Neural-network predictions for real and hypothetical materials (not simulated directly)

ML-r2SCAN run on magnesium oxide (Mg₂₆O₂₅) in Pmmm, (112) face finished: adsorption energy of S by r2SCAN = -2.68 eV
ML-RPBE run on (011̄1)-oriented Sc₂Ti₅B₈C₃ surface in P3m1 finished: adsorption energy of N by RPBE = -1.80 eV
an ML model of the study of adsorption in HSE06 (starting from r2SCAN's structures) run on neodymium scandium arsenide (NdSc₂As₂) in I4/mmm, (103) face finished: adsorption energy of H by HSE06 = -0.96 eV
ML-RPBE run on Sr2Cu3AgGa4 in P-4m2, (001) surface finished: adsorption energy of N by RPBE = 0.06 eV
ML-RPBE run on (112)-oriented Mg₄ZnInHg₂Te₈ surface in P4̄m2 finished: adsorption energy of C by RPBE = 4.23 eV
an ML model of the study of adsorption in HSE06 (starting from r2SCAN's structures) run on La₃Ga₁₄Ag₂ intermetallic in I4/mmm, (114) face finished: adsorption energy of O by HSE06 = -0.69 eV
ML-r2SCAN run on Sc2PbS in P63/mmc, (21-30) surface finished: adsorption energy of H by r2SCAN = -0.36 eV
an ML model of the study of adsorption in HSE06+D4 (starting from r2SCAN's structures) run on manganese silicide (Mn₅Si₃) in I4mm, (211) face finished: adsorption energy of H by HSE06+D4 = -0.86 eV